Machine-learning estimates, not calculations

Crystal, Space group, Case, Functional, Result
monoclinic HfO2, -, complex of Al on the Hf site and Be substituting for Hf, estimated HSE06, Fermi-level-dependent binding energy at mid-gap -0.03 eV
corundum (Al2O3), -, one Zr atom in place of a host Al atom adjacent to one Mo atom in place of a host Al atom, ML-predicted HSE06, binding energy of the pair in charge state -3 1.32 eV
wurtzite GaN, -, nearest-neighbour pair of the Cu-on-Ga substitution and substitutional Sc on the Ga site, ML-estimated HSE06, pair binding energy at total charge -2 0.08 eV
α-quartz SiO2, P3221, one Zr atom in place of a host Si atom and the C interstitial side by side, ML-estimated HSE06, fixed-charge binding energy (q = -2) 1.37 eV
zinc-blende SiGe, -, "one O atom in an interstitial position and the Zn_Si substitutional defect side by side, an ordered alloy", ML-predicted HSE06, binding energy for E_F pinned at the valence band's top 0.3 eV
zinc-blende GaSb, -, In on the Ga sublattice as a nearest neighbour of a single Sc atom replacing Ga, surrogate HSE06, binding energy evaluated at the valence band's top -0.01 eV
diamond cubic Si, -, Cr_i-Na_i complex, surrogate HSE06, binding energy in the neutral charge state 0.3 eV
rock-salt MgO, -, nearest-neighbour pair of B on the Mg sublattice and one Mn atom in place of a host Mg atom, ML-estimated HSE06, binding energy (positive if they attract) (B_Mg(+1) + Mn_Mg(+2) → B_Mg–Mn_Mg(+3)) 0.1 eV
anatase TiO2, I41/amd, nearest-neighbour pair of one Cu atom in an interstitial position and one Cl atom in an interstitial position, ML-HSE06, E_B (neutral) 0.75 eV
wurtzite BeO, -, Ga_Be-Cu_i pair, ML-estimated HSE06, binding energy for all-neutral constituents 2.99 eV
zinc-blende GaP, F-43m, La_Ga substitutional defect immediately neighbouring Ga at a site normally held by P, surrogate HSE06, binding energy (positive if they attract) (Ga_P(-1) + La_Ga(0) → Ga_P–La_Ga(-1)) 0.13 eV
rhombohedral LaAlO3, -, Na at a site normally held by Al directly beside interstitial Co, surrogate HSE06, energy gain upon Na_Al(-2) + Co_i(+2) → Na_Al–Co_i(0) 1.18 eV
hafnon (HfSiO4), -, Ga_Hf-V_Si pair, ML-HSE06, binding energy (positive if they attract) (Ga_Hf(-1) + v_Si(-4) → Ga_Hf–v_Si(-5)) -1 eV
wurtzite ZnO, P63mc, Fe on Zn's site next to interstitial Ni, ML-estimated HSE06, binding energy when E_F lies at the valence band's top -1.13 eV
zinc-blende CdTe, F-43m, P on Te's site next to S on Te's site, ML-estimated HSE06, binding energy in the neutral charge state 0.06 eV
zinc-blende GaAs, -, complex of an I atom occupying an As site and Se at an As site, ML-HSE06, binding energy (attraction positive) for I_As(+2) + Se_As(+1) → I_As–Se_As(+3) -0.54 eV